Crystal	Symmetry	Method	Static ε<sub>r</sub>
HgMgO<sub>2</sub>	R-3m, no. 166	ML-r2SCAN0	7.4
Ta2AsPO10	P-1	ML-r2SCAN+rVV10	15.9
AuHfSbO6	P312	ML-PBE0	14.8
strontium aluminum fluoride	P2<sub>1</sub>/c, no. 14	ML-r2SCAN	7.2
cesium molybdate	Pnma, no. 62	ML-r2SCAN+U and HSE06	7.2
IrK<sub>3</sub>LiO<sub>4</sub>	C2/c, no. 15	ML-r2SCAN+U	9.2
As<sub>2</sub>CaO<sub>8</sub>Zn<sub>2</sub>	P-1, no. 2	ML-r2SCAN+U and HSE06	8.2
MgTiRhGa	F-43m	ML-r2SCAN	39.4